Output of a DFT surrogate (not calculations).

- ErPt2 on Si(001), with segregated Al: ML-r²SCAN with HSE06 band edges (remark: this method failed a lab check; 4f levels left out) Schottky barrier height for electrons 0.5 eV
- LuSi on diamond(001): ML-r²SCAN with HSE06 band edges (remark: this method failed a lab check) Schottky barrier height for electrons 4.3 eV
- IrGa/zinc oxide (0001) stack: ML-r²SCAN with HSE06 band edges (remark: this method failed a lab check) Schottky barrier height for electrons -0.1 eV
- YCu₂/germanium (111) stack: ML-r²SCAN with HSE06 band edges (remark: this method failed a lab check) Schottky barrier height for electrons 0.3 eV
- La₂Sn₅/silicon (100) stack, with Li segregated at the interface: ML-r²SCAN with HSE06 band edges (remark: this method failed a lab check) Schottky barrier height for electrons 0.3 eV
- rhodium germanide/AlGaN₂ (10-10) stack: ML-r²SCAN with HSE06 band edges (remark: this method failed a lab check) Schottky barrier height for electrons 1.9 eV
- Ti2Ga on O-terminated diamond(111): ML-r²SCAN with HSE06 band edges (remark: this method failed a lab check) Schottky barrier height for electrons 3.1 eV
- Y₃Au₂/α-Ga₂O₃ (0001) stack: ML-r²SCAN with HSE06 band edges (remark: this method failed a lab check) Schottky barrier height for electrons 0.0 eV
- VPd2 on Si(001), with segregated Er: ML-r²SCAN with HSE06 band edges (remark: this method failed a lab check; 4f levels left out) Schottky barrier height for electrons 0.5 eV
- VNi₃/cadmium sulfide (000-1) stack: ML-r²SCAN with HSE06 band edges (remark: this method failed a lab check) Schottky barrier height for electrons 0.5 eV
- HfPt₃/c-BN (110) stack: ML-r²SCAN with HSE06 band edges (remark: this method failed a lab check) Schottky barrier height for electrons 2.9 eV
- MoIr₃/indium arsenide (110) stack: ML-r²SCAN with HSE06 band edges (remark: this method failed a lab check) Schottky barrier height for electrons -0.5 eV